| Formula | Theory | Remark | Effective work function [eV] |
|---|---|---|---|
| crystalline CdRh gate electrode on a-Al2O3, with 2 interfacial O atoms per nm² | ML-r2SCAN meta-GGA | a learned potential made the glass; this method failed a lab check | 5.2 |
| Y3Zr gate electrode on a-HfO2 | ML-r2SCAN meta-GGA | a learned potential made the glass; this method failed a lab check | 3.3 |
| CoLa gate electrode on a-ZrO2 | ML-r2SCAN meta-GGA | a learned potential made the glass; this method failed a lab check | 3.6 |
| Al3Zr gate electrode on a-Al2O3 | ML-r2SCAN meta-GGA | a learned potential made the glass; this method failed a lab check | 3.7 |
| crystalline TaAlC2 gate electrode on a-ZrO2, with 7 interfacial O atoms per nm² | ML-r2SCAN meta-GGA | a learned potential made the glass; this method failed a lab check | 3.9 |
| Pd gate electrode on a-HfO2 | ML-r2SCAN meta-GGA | a learned potential made the glass; this method failed a lab check | 5.0 |
| crystalline Ti3HfN4 gate electrode on a-ZrO2, with 2 interfacial O atoms per nm² | ML-r2SCAN meta-GGA | a learned potential made the glass; this method failed a lab check | 3.9 |
| Au3Cd gate electrode on a-HfSiO4 | ML-r2SCAN meta-GGA | a learned potential made the glass; this method failed a lab check | 4.5 |
| Cd3Sr gate electrode on a-Al2O3, with 2 interfacial O atoms per nm² | ML-r2SCAN meta-GGA | a learned potential made the glass; this method failed a lab check | 3.7 |
| largely disordered CrMg gate electrode on a-HfO2 | ML-r2SCAN meta-GGA | a learned potential made the glass; this method failed a lab check | 3.4 |
| RuW gate electrode on a-SiO2 | ML-r2SCAN meta-GGA | a learned potential made the glass; this method failed a lab check | 4.2 |
| largely disordered HfNi gate electrode on a-Al2O3, with 7 interfacial O atoms per nm² | ML-r2SCAN meta-GGA | a learned potential made the glass; this method failed a lab check | 3.8 |
| largely disordered AlLu gate electrode on a-HfSiO4 | ML-r2SCAN meta-GGA | a learned potential made the glass; this method failed a lab check | 3.6 |
| LuV gate electrode on a-Al2O3 | ML-r2SCAN meta-GGA | a learned potential made the glass; this method failed a lab check | 3.3 |
| crystalline IrW gate electrode on a-Al2O3, with 4.5 interfacial O atoms per nm² | ML-r2SCAN meta-GGA | a learned potential made the glass; this method failed a lab check | 5.2 |
| largely disordered CdPt gate electrode on a-HfO2 | ML-r2SCAN meta-GGA | a learned potential made the glass; this method failed a lab check | 4.5 |
| crystalline Ir3WC4 gate electrode on a-HfSiO4 | ML-r2SCAN meta-GGA | a learned potential made the glass; this method failed a lab check | 4.9 |
| Sn3Ta gate electrode on a-HfO2 | ML-r2SCAN meta-GGA | a learned potential made the glass; this method failed a lab check | 4.3 |
| Co3W gate electrode on a-ZrO2 | ML-r2SCAN meta-GGA | a learned potential made the glass; this method failed a lab check | 4.3 |
| Sr gate electrode on a-Al2O3, with 7 interfacial O atoms per nm² | ML-r2SCAN meta-GGA | a learned potential made the glass; this method failed a lab check | 3.2 |
| Tl3Fe gate electrode on a-HfO2 | ML-r2SCAN meta-GGA | a learned potential made the glass; this method failed a lab check | 3.9 |
| Ru3Pt gate electrode on a-HfO2, with 2 interfacial O atoms per nm² | ML-r2SCAN meta-GGA | a learned potential made the glass; this method failed a lab check | 4.9 |
| largely disordered Ru3Sr on amorphous SiO2 | ML-r2SCAN meta-GGA | a learned potential made the glass; this method failed a lab check | 3.0 |
| Sc3Sr gate electrode on a-HfSiO4 | ML-r2SCAN meta-GGA | a learned potential made the glass; this method failed a lab check | 3.6 |